Machine-learning estimates, not calculations

Formula	Space group	Case	Theory	Remark	Result
Hf0.5Zr0.5O2 in hafnia's polar orthorhombic form, with Hf and Zr in alternate (001) planes	-	Ga-on-Hf substitution in the first coordination shell of As occupying one O site	ML-predicted HSE06	shallow levels aren't counted	+6/+4 level relative to the VBM 1.07 eV
HfO2	Pca21	Ti on Hf's site next to interstitial K	ML-estimated HSE06	-	equilibrium binding energy at the host's own trapped hole's level 0.3 eV
diamond cubic Si	Fd-3m	Ag substituting for Si paired with Al in place of one Si atom	ML-predicted HSE06	shallow levels aren't counted	location of ε(0/-1) above the valence band edge 0.62 eV
wurtzite AlN	-	tellurium in place of one nitrogen atom beside sulfur substituting for nitrogen	surrogate HSE06	shallow levels aren't counted	+1/0 thermodynamic level below the CBM 0.64 eV
bixbyite In2O3	-	substitutional Ti on the In site and the Li_In substitutional defect on neighbouring sites	ML-estimated HSE06	-	binding energy for all-neutral constituents 2.3 eV
rutile GeO2	-	vanadium interstitial migration, charge state +1	ML-estimated HSE	-	migration barrier 1.01 eV
bulk 2H-WS2	-	Be(i) with charge 0	ML-predicted HSE06	-	activation energy for migration 0.92 eV
rhombohedral LaAlO3	-	In on La's site next to interstitial N	ML-HSE06	shallow levels aren't counted	ε(+3/+2) − E_V 0.81 eV
rock-salt MgO	-	Zn-on-Mg substitution as a nearest neighbour of H at an interstitial site	ML-predicted HSE06	-	stabilization energy of the pair in Zn_Mg(0) + H_i(-1) → Zn_Mg–H_i(-1) 0.44 eV
BeO	P63mc	+2 state of Ru_i, wurtzite	ML-predicted HSE06	-	migration barrier 2.22 eV
β-Si3N4	-	substitutional C on the N site as a nearest neighbour of Nb at a site normally held by Si	ML-HSE06	-	binding energy (positive if they attract) (Fermi level at the conduction band's bottom) -0.88 eV
anatase TiO2	I41/amd	nearest-neighbor pair of a H_i interstitial and an Ag_Ti substitution	ML-estimated HSE06	-	complex binding energy, Ag_Ti(0) + H_i(+1) → Ag_Ti–H_i(+1) 0.31 eV
3C-SiC	-	Bi_Si-P_Si pair	ML-HSE06	-	fixed-charge binding energy (q = 0) -0.2 eV
zinc-blende InP	-	first-neighbour pair formed by substitutional O on the P site and Cl at an interstitial site	surrogate HSE06	-	binding energy (positive if they attract) (between neutral defects) 1.86 eV
β-Ga2O3	-	vacancy of Ga next to interstitial Be	estimated HSE06	-	binding energy (positive if they attract) (Fermi level at mid-gap) 4.25 eV
wurtzite GaN	-	nearest-neighbour pair of H at an interstitial site and a single Ga interstitial	surrogate HSE06	-	pair binding energy for a Fermi level at the conduction band's bottom 1.77 eV
α-quartz SiO2	-	Al_Si-Na_Si pair	estimated HSE06	shallow levels aren't counted	transition level above valence band (-1/-2) 2.94 eV
molybdenite (MoS2)	P63/mmc	Sn atom occupying a Mo site beside a La atom occupying a Mo site	surrogate HSE06	shallow levels aren't counted	ε(-1/-2) above the valence band maximum 0.88 eV
C	Fd-3m	Li migration by the vacancy mechanism, diamond-cubic, on C's site, paired with a vacancy of C, charge +1	ML-r2SCAN	-	kinetic barrier to long-range diffusion 6.72 eV
monoclinic ZrO2	-	interstitial Li next to interstitial N	estimated HSE06	shallow levels aren't counted	0/-1 charge-state transition energy above the VBM 3.38 eV
NiSi	-	substitutional Y on the Ni sublattice diffusing with a Ni vacancy, orthorhombic	ML-estimated r2SCAN	-	migration barrier 2.64 eV
cuprite (Cu2O)	-	Cl on O's site next to Mo on Cu's site	surrogate HSE06	-	binding energy (attraction positive) for Cl_O(+1) + Mo_Cu(+1) → Cl_O–Mo_Cu(+2) -0.69 eV
tetragonal SrTiO3	-	N_O-V_Sr pair	surrogate HSE06	-	pair binding energy (N_O(+4) + v_Sr(-2) → N_O–v_Sr(+2)) 1.35 eV
SiGe, ordered as zinc blende (the real alloy is random)	-	V_Ge vacancy beside substitutional Sc on the Ge sublattice	ML-estimated HSE06	-	binding energy (attraction positive) for Sc_Ge(-1) + v_Ge(-1) → Sc_Ge–v_Ge(-2) 0.47 eV